Estimated by a model fitted to DFT

[ML-HSE06] diamond cubic Si (space group Fd-3m), B-on-Si substitution paired with one Ag atom in place of a host Si atom at nearest-neighbour distance: binding energy (positive if they attract) (between neutral defects) = 0.8 eV
[ML-estimated HSE06] bixbyite Sc2O3, Ta-on-Sc substitution with S at a site normally held by O as its nearest neighbour (remark: shallow levels aren't counted): +4/+2 thermodynamic level below the CBM = 4.32 eV
[ML-estimated HSE06] zinc-blende GaAs, nearest-neighbor pair of P in place of one Ga atom and Fe at a Ga site (remark: shallow levels aren't counted): +1/0 level, VBM-referenced = 1.12 eV
[ML-estimated HSE06] 4H-SiC, N on the C site paired with a C vacancy in the +1 charge state: rate-limiting migration barrier = 4.09 eV
[surrogate HSE06] SiGe, ordered as zinc blende (the real alloy is random), interstitial Cr as a nearest neighbour of a vacancy on the Si sublattice: fixed-charge binding energy for v_Si(-2) + Cr_i(0) → v_Si–Cr_i(-2) = 2.25 eV
[surrogate HSE06] zinc-blende GaP, Be_Ga-Cl_P complex: binding energy for Be_Ga(-1) + Cl_P(0) → Be_Ga–Cl_P(-1) = 0.55 eV
[surrogate HSE06] B1 MgO, In on Mg's site next to interstitial Na: binding energy in the neutral charge state = 0.42 eV
[estimated r2SCAN] CdTe (space group F-43m), Te-site O with an adjacent Te vacancy carrying total charge 0, zinc-blende: kinetic barrier to long-range diffusion = 1.9 eV
[ML-estimated HSE06] h-BN (space group P63/mmc), carbon substituting for boron next to magnesium substituting for boron: binding energy (positive if they attract) (between neutral defects) = 3.73 eV
[ML-HSE06] monoclinic HfO2, Ba_Hf substitution paired with interstitial Be (remark: shallow levels aren't counted): thermodynamic 0/-2 level above the valence band = 4.79 eV
[estimated HSE06] molybdenite (MoS2) (space group P63/mmc), B on Mo's site next to F on S's site (remark: shallow levels aren't counted): ε(-1/-2) referenced to the valence band edge = 0.6 eV
[estimated r2SCAN] TiSi2, vacancy-mediated Mg_Si (V_Si partner), C54: long-range migration barrier = 1.14 eV
[ML-HSE06] cubic Y2O3, C_O-V_O pair (remark: shallow levels aren't counted): ε(+6/+4) above the valence band maximum = 2.11 eV
[ML-HSE06] cubic BAs (space group F-43m), Si occupying one B site and Sn substituting for B side by side (remark: shallow levels aren't counted): transition level above valence band (+1/0) = 1.81 eV
[ML-estimated r2SCAN] hcp Co, Sr_Co-V_Co pair: energy barrier for diffusion (excluding formation) = 1.41 eV
[ML-HSE06] α-Al2O3, nearest-neighbour pair of the Mg-on-Al substitution and In substituting for Al (remark: shallow levels aren't counted): 0/-1 level relative to the VBM = 0.83 eV